Estimated by a model fitted to DFT

[ML-r2SCAN+rVV10] TlCl(110) (Pm-3m) on top of GeSb2Te4(0001) (R-3m): work per unit area to separate the interface into two free surfaces = 0.31 J m⁻²
[ML-r2SCAN+rVV10] Ni3S2(21-31) (R32) on top of MgAu(111) (Pm-3m): work per unit area to separate the interface into two free surfaces = 1.44 J m⁻²
[ML-r2SCAN+rVV10] Fd-3m HfW2(111) on Fd-3m LaRu2(111): work per unit area to separate the interface into two free surfaces = 5.17 J m⁻²
[ML-r2SCAN+rVV10] ScSb(100) (Fm-3m) on top of SrHfO3(010) (Pnma) (remark: this method failed a lab check: work of separation): work per unit area to separate the interface into two free surfaces = 1.42 J m⁻²
[ML-r2SCAN+rVV10] TiC(100) (Fm-3m) on top of MoTe2(0001) (P63/mmc) (remark: this method failed a lab check: work of separation): work per unit area to separate the interface into two free surfaces = 0.55 J m⁻²
[ML-r2SCAN+rVV10] In(101) (I4/mmm) on top of Ba3Nb2O8(01-12) (R-3m) (remark: this method failed a lab check: work of separation): work per unit area to separate the interface into two free surfaces = 0.5 J m⁻²
[ML-r2SCAN+rVV10] Pm-3m MgAu(111) on I4122 CdAs2(100) (remark: this method failed a lab check: work of separation): work per unit area to separate the interface into two free surfaces = 1.36 J m⁻²
[ML-r2SCAN+rVV10] Ag3AsS4(110) (Pmn21) on top of BaTe2(112) (I4/mcm): work per unit area to separate the interface into two free surfaces = 0.58 J m⁻²
[ML-r2SCAN+rVV10] YbIn(111) (Pm-3m) on top of TiIr3(111) (Pm-3m): work per unit area to separate the interface into two free surfaces = 3.39 J m⁻²
[ML-r2SCAN+rVV10] I4/mmm Pt2Si(112) on Fm-3m ThO2(111) (remark: this method failed a lab check: work of separation): work per unit area to separate the interface into two free surfaces = 1.01 J m⁻²
[ML-r2SCAN+rVV10] ZrSi2(021) (Cmcm) on top of Sn(100) (I41/amd): work per unit area to separate the interface into two free surfaces = 1.32 J m⁻²
[ML-r2SCAN+rVV10] Rh(100) (Fm-3m) on top of Y2GeO5(20-1) (C2/c) (remark: this method failed a lab check: work of separation): work per unit area to separate the interface into two free surfaces = 1.51 J m⁻²
[ML-r2SCAN+rVV10] CdF2(111) (Fm-3m) on top of Tm2O2S(0001) (P-3m1): work per unit area to separate the interface into two free surfaces = 1.62 J m⁻²
[ML-r2SCAN+rVV10] MnPt(110) (P4/mmm) on top of YbIn(100) (Pm-3m): work per unit area to separate the interface into two free surfaces = 2.73 J m⁻²
[ML-r2SCAN+rVV10] P63/mmc PdTe(10-10) on Fd-3m MgCu2(110): work per unit area to separate the interface into two free surfaces = 1.81 J m⁻²
[ML-r2SCAN+rVV10] TiSi2(001) (Fddd) on top of LaCu2(0001) (P6/mmm): work per unit area to separate the interface into two free surfaces = 3.28 J m⁻²